Compound & Symmetry & Functional & ω$_{max}$ [cm⁻¹] \\
\hline
HgCd$_{2}$MgTe$_{4}$ & R32 & ML-r2SCAN & 268 \\
Ti$_{2}$TaSrBaRbO$_{9}$ & P2$_{1}$ & ML-r2SCAN & 890 \\
NaBiO2 & C2/c & ML-r2SCAN & 577 \\
Ga2Se2Te & Pm & ML-r2SCAN+rVV10 & 288 \\
HfLi$_{2}$Rb$_{2}$S$_{4}$ & C2/m & ML-r2SCAN & 443 \\
Ga$_{2}$W$_{4}$C$_{3}$ & C2/m & ML-r2SCAN & 818 \\
Nb$_{2}$Mn$_{8}$O$_{13}$ & Cccm & ML-r2SCAN+U & 739 \\
Ti$_{2}$Y$_{2}$O$_{5}$Se$_{2}$ & P6$_{3}$/m & ML-r2SCAN & 917 \\
In$_{2}$HgTe$_{2}$ & P2$_{1}$/m & ML-r2SCAN+rVV10 & 149 \\
LiSbO$_{3}$ & R3c & ML-r2SCAN & 817 \\
Ba$_{2}$PSe & C2/m & ML-r2SCAN+rVV10 & 352 \\
CaCoO(AsO4) & C2/c & ML-r2SCAN & 895 \\
Ni$_{7}$Ga$_{8}$ZnLa$_{4}$ & Imm2 & ML-r2SCAN & 251 \\
CdZn$_{3}$C$_{4}$N$_{8}$ & C222 & ML-r2SCAN & 2239 \\
PtAl$_{3}$ & Pm$\bar{3}$n & ML-r2SCAN & 379 \\
V$_{2}$Lu$_{2}$Se$_{7}$ & P1 & ML-r2SCAN+U & 336 \\
Ca$_{7}$SiBi$_{2}$O$_{9}$ & I4/mmm & ML-r2SCAN & 843 \\
Mg$_{2}$GeO$_{4}$ & Pbam & ML-r2SCAN & 772 \\
CuZnP2O7 & P-1 & ML-r2SCAN & 1243 \\
NiCl$_{2}$F$_{8}$ & P2$_{1}$/c & ML-r2SCAN & 707 \\
SrAg$_{2}$CSe$_{2}$Te$_{2}$ & C2 & ML-r2SCAN & 992 \\
GeSi7S16 & P3121 & ML-r2SCAN & 623 \\
Ga$_{2}$Pr$_{2}$SrO$_{7}$ & P4$_{2}$/mnm & ML-r2SCAN & 735 \\
Pb$_{4}$LiO$_{4}$Cl & R$\bar{3}$ & ML-r2SCAN+rVV10 & 589 \\